monolayer SnO on Sb(0001) was studied in ML-r²SCAN+rVV10, where its unrelaxed work of separation W_sep equals 0.24 J/m2.

GeNiSn (space group P-62m, #189) was studied in ML-r2SCAN meta-GGA, where its bulk modulus B_0 equals 103 GPa.